{"compound": "rhombohedral Ta8NdCa3", "space_group": "No. 160", "method": "ML-r²SCAN", "transverse sound speed [km/s]": 1.65}
{"compound": "InSc4Ga5", "space_group": "P4/mmm", "method": "ML-r²SCAN", "transverse sound speed [km/s]": 2.18}
{"compound": "orthorhombic Al8Ni2Ba", "space_group": "No. 55", "method": "ML-r²SCAN", "transverse sound speed [km/s]": 3.90}
{"compound": "Ti3WAl2", "space_group": "P4/mmm", "method": "ML-r²SCAN", "transverse sound speed [km/s]": 3.20}
{"compound": "tetragonal MnSrGe", "space_group": "No. 123", "method": "ML-r²SCAN", "transverse sound speed [km/s]": 2.75}
{"compound": "cubic Ru7Cu4Si6", "space_group": "No. 229", "method": "ML-r²SCAN", "transverse sound speed [km/s]": 3.14}
{"compound": "tetragonal Sc2PtRhCa", "space_group": "No. 119", "method": "ML-r²SCAN", "transverse sound speed [km/s]": 2.02}
{"compound": "trigonal IrMnSrO6", "space_group": "No. 149", "method": "ML-r2SCAN+U", "transverse sound speed [km/s]": 2.83}
{"compound": "La4Mg4Al3CoRh9", "space_group": "P1", "method": "ML-r²SCAN", "transverse sound speed [km/s]": 2.21}
{"compound": "CaLa6Sn6Se16", "space_group": "I4/mmm", "method": "ML-r2SCAN+rVV10", "transverse sound speed [km/s]": 2.08}
{"compound": "monoclinic AlBiTe2", "space_group": "No. 15", "method": "ML-r2SCAN+rVV10", "transverse sound speed [km/s]": 1.57}
{"compound": "orthorhombic NiMg5Y", "space_group": "No. 63", "method": "ML-r²SCAN", "transverse sound speed [km/s]": 2.92}
{"compound": "orthorhombic AuCo4S", "space_group": "No. 65", "method": "ML-r²SCAN", "transverse sound speed [km/s]": 2.27}
{"compound": "orthorhombic PdSn4Ga9Nd", "space_group": "No. 65", "method": "ML-r²SCAN", "transverse sound speed [km/s]": 1.67}
{"compound": "cubic Rh7Y4Ge6", "space_group": "No. 229", "method": "ML-r²SCAN", "transverse sound speed [km/s]": 3.13}
{"compound": "hexagonal GaAuPt", "space_group": "No. 189", "method": "ML-r²SCAN", "transverse sound speed [km/s]": 1.56}